Approximate values: calculated results with some random noise added.

The (+2/+4) CTL above the VBM that approximate PBE0 assigns to a N–S defect pair (N_i–S_N) in wurtzite aluminum nitride (P63mc, #186) (remark: S_N–N_i(+4) has rearranged away from the named sites; S_N–N_i(+4) may not be converged; the host may rearrange around S_N–N_i(+2)) is 0.80 eV.
With exchange and correlation described by approximate PBE0, the (+1/+2) CTL above the VBM for a Si–Ga defect pair (SiHf–GaHf) in ordered Hf0.5Zr0.5O2 (Pc, #7, ordered alloy) (remark: the host may rearrange around Ga_Hf–Si_Hf(+1); the host may rearrange around Ga_Hf–Si_Hf(+2)) is about 0.23 eV.
The approximate PBE0 data give the (-3/-1) CTL above the VBM for a vacancy of Zn next to a vacancy of Zn in wurtzite ZnO (P63mc) (remark: the host may rearrange around v_Zn–v_Zn(-1)) as 2.3 eV.
The entry for Te on Si's site next to interstitial C in diamond cubic Si (Fd-3m) (remark: the host may rearrange around Te_Si–C_i(+1); the host may rearrange around Te_Si–C_i(0)) records the approximate HSE06 hybrid DFT (0/+1) CTL above the VBM as about 0.76 eV.
At the approximate PBE0 level, the (+7/+8) CTL above the VBM for a Cu–S defect pair (Cu_i–S_O) in monoclinic hafnium oxide (P21/c, #14) (remark: the host may rearrange around S_O–Cu_i(+8); S_O–Cu_i(+8) may not be converged; S_O–Cu_i(+7) may not be converged; the host may rearrange around S_O–Cu_i(+7); a level of S_O–Cu_i may be missing) is 0.35 eV.
The approximate PBE0 prediction for the (+1/+2) CTL above the VBM of a Ti–Ge defect pair (TiZr–GeZr) in monoclinic zirconia (P21/c, #14) (remark: the host may rearrange around Ge_Zr–Ti_Zr(+2)) is about 0.94 eV.
The (+1/+2) CTL above the VBM obtained with approximate HSE06 hybrid DFT for As on the Ga site (AsGa) in ZB gallium arsenide is 0.3 eV.
The acceptor ionization energy (-1/0) for a vacancy–C defect pair (VN–CGa) in wurtzite gallium nitride (P63mc, #186) (remark: C_Ga–v_N can rearrange into a lower defect; at or just beyond a band edge in HSE06), according to approximate r2SCAN meta-GGA, is about 2.68 eV.
For a Hf–Al defect pair (HfSi–AlSi) in α-quartz silica, the acceptor ionization energy (-1/0) expected from approximate r2SCAN meta-GGA is 0.98 eV.
For a vacancy–Si defect pair (VO–SiHf) in hafnium oxide (Pca21, #29), the approximate HSE06 hybrid DFT (+1/+2) CTL above the VBM is 4.1 eV.
Entry for W on the Hf site (WHf) in ordered Hf0.5Zr0.5O2 (Pc, #7, ordered alloy) (remark: some electrons of W_Hf(-3) may be the host's own; some electrons of W_Hf(-4) may be the host's own): approximate PBE0 (-4/-3) CTL above the VBM = 5.57 eV.
For a vacancy–Hf defect pair (VGe–HfGe) in α-quartz germanium dioxide (remark: the host may rearrange around Hf_Ge–v_Ge(+2); the host may rearrange around Hf_Ge–v_Ge(+1); a lower state of Hf_Ge–v_Ge(+2) may be missing), the (+1/+2) CTL above the VBM at the approximate PBE0 level of theory is about 0.68 eV.
